Formula, Symmetry, System, Functional, Remark, Result
tetragonal CaGe2Sn2Te5, "I4/m, no. 87", -, ML-r²SCAN and r²SCAN+rVV10, -, static εr 183
monoclinic AuGeO6Te, "C2/c, no. 15", -, ML-r²SCANh, -, static εr 10.5
NaW2O2Br6 in bilayer form, -, -, ML-r²SCAN+rVV10, this method failed a lab check, interfacial work of separation 0.242 J/m2
tetragonal AsAu2Na4, "I4/mmm, no. 139", -, ML-r²SCAN, -, E_form -0.38 eV/atom
Yb contact on ZnO(10-10), -, -, ML-r²SCAN with HSE06 band edges, this method failed a lab check, n-type SBH -0.19 eV
monoclinic B2S4Sr, "P2_1/c, no. 14", Li incorporated on the Sr sublattice, ML-DD-RSH-CAM, further charges may be stable, E(0/-1) - E_VBM 0.60 eV
amorphous SiO2/HfO2 with an oxide layer of 50% Lu and 50% Dy, -, -, ML-r²SCAN, a learned potential made the glass; this method failed a lab check; the HfO2 is largely crystalline, threshold voltage shift ΔVth -0.308 V
amorphous Sn0.17Ge0.12Se0.71, -, -, ML-r²SCAN, a learned potential made the glass, low-frequency dielectric constant 11.4
orthorhombic CuMgSSe2Y(011), "Cmcm, no. 63", from the bulk band edges, ML-r²SCAN, -, valence band maximum below the vacuum level 5.61 eV
tetragonal MgF2(101)/orthorhombic MgTe2O5(010) heterostructure, -, -, ML-r²SCAN+rVV10 with HSE06 band edges, -, valence band discontinuity ΔEv (positive if higher in the film) -4.03 eV
monoclinic Nb3Re4W4, "C2/m, no. 12", -, ML-r²SCAN, -, unscreened plasma frequency 5.42 eV
"amorphous lanthanum silicon oxynitride (Si/(La+Si) = 0.37, N/(N+O) = 0.32)", -, -, ML-r²SCAN, a learned potential made the glass, form. energy -2.75 eV/atom
ThRu, Immm, (010) surface, ML-r²SCAN, -, vacuum work function 3.18 eV
Hf2CuZn3, Pmm2, -, ML-r²SCAN, -, elastic shear modulus 72 GPa
CaAg4Sb2, R-3m, (10-11) surface, ML-r²SCAN, -, vacuum work function 3.95 eV
monoclinic O7Sc2Zr2, "C2/m, no. 12", -, ML-r²SCAN, -, E_form -3.66 eV/atom